Estimates for ideal, clean interfaces

Task: estimate the ML-predicted r2SCAN+rVV10 result for a RuB$_{2}$(001)/SrZn$_{2}$P$_{2}$(0001) junction (remark: this method failed a lab check: work of separation).
Answer: ideal work of separation (W$_{sep}$) 2.3 J m-2

Task: estimate the ML-predicted r2SCAN+rVV10 result for Pm-3m TbMg(100) on Pnma Sr2Ge(100) (remark: this method failed a lab check: work of separation).
Answer: ideal work of separation (W$_{sep}$) 1.2 J m-2

Task: estimate the ML-predicted r2SCAN+rVV10 result for Fm-3m Ac(100) on Fd-3m YNi2(100).
Answer: ideal work of separation (W$_{sep}$) 2.4 J m-2

Task: estimate the ML-predicted r2SCAN+rVV10 result for a Pd$_{7}$Se$_{2}$(10$\bar{1}$)/Mo$_{2}$B(101) junction.
Answer: ideal work of separation (W$_{sep}$) 4.2 J m-2

Q: What does ML-predicted r2SCAN+rVV10 give for a Li(110)/SnO$_{2}$(101) junction (remark: this method failed a lab check: work of separation)?
A: The ideal work of separation (W$_{sep}$) is 3.5 J m-2.

Q: What does ML-predicted r2SCAN+rVV10 give for a monoclinic HfZrO$_{4}$(001) [ferroelectric hafnia (100)]/CaZn$_{2}$As$_{2}$(0001) junction?
A: The ideal work of separation (W$_{sep}$) is 1 J m-2.

Task: estimate the ML-predicted r2SCAN+rVV10 result for a TiAl$_{3}$(101)/SrMoO$_{4}$(101) junction (remark: this method failed a lab check: work of separation).
Answer: ideal work of separation (W$_{sep}$) 1 J m-2

Q: What does ML-predicted r2SCAN+rVV10 give for P63/mmc Re(0001) on P63/mmc Mg(10-10)?
A: The ideal work of separation (W$_{sep}$) is 2.7 J m-2.

Task: estimate the ML-predicted r2SCAN+rVV10 result for Ti(0001) on BeO(11−20) (wurtzite structure) (remark: this method failed a lab check: a work of adhesion's change between two substrates).
Answer: separation work 1.9 J m-2

Q: What does ML-predicted r2SCAN+rVV10 give for Pca21 HfO2(100) on P42/nmc ZrO2(001)?
A: The ideal work of separation (W$_{sep}$) is 2.8 J m-2.

Q: What does ML-predicted r2SCAN+rVV10 give for an Au(111)/V$_{3}$S(110) junction?
A: The ideal work of separation (W$_{sep}$) is 2.4 J m-2.

Task: estimate the ML-predicted r2SCAN+rVV10 result for NiAl(110) in contact with Sr-terminated SrZrO$_{3}$(010) (orthorhombic perovskite type) (remark: this method failed a lab check: a work of adhesion's change between two substrates).
Answer: separation work 1.1 J m-2

Q: What does ML-predicted r2SCAN+rVV10 give for Immm Sr2PdO3(101) on R-3m Al4C3(0001)?
A: The ideal work of separation (W$_{sep}$) is 0.9 J m-2.

Q: What does ML-predicted r2SCAN+rVV10 give for an Al(110)/TmTl(110) junction?
A: The ideal work of separation (W$_{sep}$) is 1.8 J m-2.

Task: estimate the ML-predicted r2SCAN+rVV10 result for a monoclinic BiVO$_{4}$(010)/CaZnF$_{4}$(001) junction.
Answer: ideal work of separation (W$_{sep}$) 1.3 J m-2

Q: What does ML-predicted r2SCAN+rVV10 give for a PdGe(011)/Ni$_{2}$Si(100) junction?
A: The ideal work of separation (W$_{sep}$) is 2.8 J m-2.

Q: What does ML-predicted r2SCAN+rVV10 give for Ce(001) in contact with YB$_{6}$(111) (calcium hexaboride type) (remark: this method has passed no lab check, and failed one on pairs that react)?
A: The separation work is 2.4 J m-2.

Task: estimate the ML-predicted r2SCAN+rVV10 result for an In(110)/TaN(10$\bar{1}$0) (P$\bar{6}$2m) junction.
Answer: ideal work of separation (W$_{sep}$) 2.4 J m-2

Task: estimate the ML-predicted r2SCAN+rVV10 result for a Ba$_{2}$ZrO$_{4}$(001)/CuSbS$_{2}$(001) junction.
Answer: ideal work of separation (W$_{sep}$) 0.5 J m-2

Q: What does ML-predicted r2SCAN+rVV10 give for an IrO$_{2}$(110)/Hf(0001) junction?
A: The ideal work of separation (W$_{sep}$) is 6 J m-2.

Q: What does ML-predicted r2SCAN+rVV10 give for Fm-3m NiSi2(111) on F-43m LiZnN(100) (remark: this method failed a lab check: work of separation)?
A: The ideal work of separation (W$_{sep}$) is 1.1 J m-2.

Task: estimate the ML-predicted r2SCAN+rVV10 result for P4/mmm MnPd(110) on Cmcm Ta3N5(001) (remark: this method failed a lab check: work of separation).
Answer: ideal work of separation (W$_{sep}$) 2.2 J m-2

Task: estimate the ML-predicted r2SCAN+rVV10 result for an Y$_{2}$C$_{3}$(100)/monoclinic Al$_{2}$O$_{3}$(100) junction (remark: this method failed a lab check: work of separation).
Answer: ideal work of separation (W$_{sep}$) 1 J m-2

Task: estimate the ML-predicted r2SCAN+rVV10 result for a NiTe$_{2}$(0001)/MgAu(100) junction.
Answer: ideal work of separation (W$_{sep}$) 1.5 J m-2